These calculated values have been blurred a little, so none is exact.

System: C on O's site next to a vacancy of O in bixbyite In2O3 (Ia-3) (remark: C_O–v_O(+6) may not be converged); functional: approximate r2SCAN meta-GGA; metastable transition level above valence band (+7/+6): -0.06 eV.
Here the metastable transition level above valence band (0/-1) for a Ta atom occupying a Hf lattice site adjacent to a C atom occupying an O lattice site (Ta_{Hf}–C_{O}) in monoclinic HfO2 (P21/c) is given by approximate HSE06 hybrid DFT as about 2.85 eV.
Our approximate HSE06 hybrid DFT estimate of the metastable transition level above valence band (+2/+1) for a Zr atom occupying a Ga lattice site adjacent to a S atom occupying an O lattice site (Zr_{Ga}–S_{O}) in β-Ga2O3 is about 1.02 eV.
At the approximate HSE06 hybrid DFT level, the metastable transition level above valence band (+1/0) for F on O's site next to Si on Hf's site in HfZrO4 (Pc, an ordered alloy) is 5.36 eV.
Next is H in an interstitial position adjacent to a N atom occupying an O lattice site (H_{i}–N_{O}) in anatase TiO2 (I41/amd), where approximate r2SCAN meta-GGA puts the metastable transition level above valence band (+3/+2) at 1.3 eV.
The approximate HSE06 hybrid DFT metastable transition level above valence band (0/-1) for Si on Ga's site next to a vacancy of In in InGaZnO4 (P2/m, an ordered alloy) (remark: Si_Ga–v_In(0) can rearrange into a lower defect; Si_Ga–v_In can rearrange into a lower defect) is about 1.01 eV.
For a B atom occupying a Be lattice site (B_{Be}) in wurtzite BeO (P63mc), approximate HSE06 hybrid DFT gives the metastable transition level above valence band (-1/-2) as 8.7 eV.
The approximate HSE06 hybrid DFT metastable transition level above valence band (+2/+1) for S on O's site next to interstitial H in monoclinic HfO2 (P21/c) (remark: a level of S_O–H_i may be missing) is 1.42 eV.
Here the metastable transition level above valence band (0/-1) for Sr on Hf's site next to Ti on Hf's site in monoclinic HfO2 (P21/c) (remark: the host may rearrange around Sr_Hf–Ti_Hf(0)) is given by approximate HSE06 hybrid DFT as 1.0 eV.
In this work, the metastable transition level above valence band (+4/+3) for O on N's site next to a vacancy of N in wurtzite AlN (P63mc) (remark: O_N–v_N(+4) may not be converged) at the approximate PBE0 level is about 0.99 eV.
Estimated metastable transition level above valence band (0/-1) for an Y atom occupying a Hf lattice site adjacent to a La atom occupying a Hf lattice site (Y_{Hf}–La_{Hf}) in HfO2 (Pca21) (approximate HSE06 hybrid DFT): 1.07 eV.
For the metastable transition level above valence band (0/-1) of a La atom occupying a Hf lattice site adjacent to an Al atom occupying a Hf lattice site (La_{Hf}–Al_{Hf}) in monoclinic HfO2 (P21/c) (remark: the host may rearrange around Al_Hf–La_Hf(0)), approximate r2SCAN meta-GGA yields about 0.61 eV.
What does approximate r2SCAN meta-GGA give for the metastable transition level above valence band (+1/0) of Mg on Ti's site next to interstitial H in anatase TiO2 (I41/amd) (remark: the host may rearrange around Mg_Ti–H_i(+1))? 0.5 eV.
Approximate PBE0 puts the metastable transition level above valence band (0/-1) for an Al atom occupying a La lattice site adjacent to an Al atom occupying a La lattice site (Al_{La}–Al_{La}) in A-La2O3 at 5.2 eV.
According to approximate r2SCAN meta-GGA, the metastable transition level above valence band (+4/+3) for S on O's site next to Zr on Hf's site in monoclinic HfO2 (P21/c) equals about 1.36 eV.
The approximate r2SCAN meta-GGA number for the metastable transition level above valence band (-2/-3) of a La atom occupying a Zr lattice site adjacent to a C atom occupying an O lattice site (La_{Zr}–C_{O}) in ordered Hf0.5Zr0.5O2 (Pc, ordered alloy) is about 3.21 eV.
